We used a machine-learned model to estimate what the named method would give for every value below; these are not calculations or measurements. Some random noise has been added.

Within the ML-hybrid DFT (HSE06) approximation, the E_bind (neutral pair from neutral constituents, positive if bound) for an aluminum–manganese defect pair (Al(Ge)–Mnᵢ) in Ge (germanium) takes the value 1.4 eV.
Going by ML-hybrid DFT (HSE06), the pairing energy (energy cost of separating the pair) for neutral defects for an O(i)-Si(B) pair in c-boron nitride should be 3.7 eV.
The entry for the B(i)-Co(i) associate in 3C-carborundum (F-43m, #216) records the ML-hybrid DFT (HSE06) binding energy E_b (neutral defects, energy cost of separating the pair) as 1.8 eV.
For a system consisting of the (W_{Zn} + H_{Te}) complex in ZnTe (F-43m, #216), the ML-hybrid DFT (HSE06) binding energy Eb (neutral defects, energy cost of separating the pair) is about 0.94 eV.
Here the film-substrate work of separation (including relaxation, with the impurity remaining on the surface where it is more stable) for Cu(001) on W₅Si₃(101) (W5Si3 type) with 5.8 S atoms per square nanometre trapped beneath the film (remark: this method has passed no lab check, and failed one on pairs that react) is given by ML-r²SCAN+rVV10 as 1.8 J/m2.
Going by ML-hybrid DFT (HSE06), the binding energy (positive if they attract) (between neutral defects) for Pd$_\text{i}$-Zn$_\text{Ge}$ in Ge should be about 0.97 eV.
